Task: estimate the ML-r2SCAN meta-GGA result for the (001) surface of Zn3Ti2O6 [I4/mmm].
Answer: surface energy 0.62 J/m²

Q: What does ML-r2SCAN meta-GGA give for Rb$_3$SrCa$_2$P$_9$O$_{27}$ [P$\bar{1}$, no. 2]?
A: The bulk modulus B$_0$ is 34.2 GPa.

Q: What does ML-r2SCAN+rVV10 give for CsBiMgS3 [P-1]?
A: The predicted E$_{gap}$ is 2.46 eV.

Q: What does ML-r2SCAN+rVV10 with HSE06 band edges give for Pt(111) bonded to TiO2-terminated cubic perovskite-structured BaTiO$_3$(001)?
A: The electron injection barrier is 0.54 eV.

Task: estimate the ML-r2SCAN+rVV10 result for amorphous Si93B7 oxide (remark: a learned potential made the glass).
Answer: energy of formation ΔE$_f$ -2.94 eV atom⁻¹

Q: What does ML-r2SCAN meta-GGA give for Sr2ZnSnO5 [Cmc21] (at 300 K)?
A: The phonon thermal conductivity of the isotopically pure crystal is 3.9 W/m·K.

Q: What does ML-r2SCAN meta-GGA give for the (001) surface of CaSc7V7O28(SeO4) [Cm]?
A: The surface energy is 0.69 J/m².

Task: estimate the ML-r2SCAN+rVV10 result for orthorhombic Sr$_3$As$_4$(010) on a cubic CdF$_2$(111) substrate (remark: this method failed a lab check).
Answer: work of separation 0.94 J/m²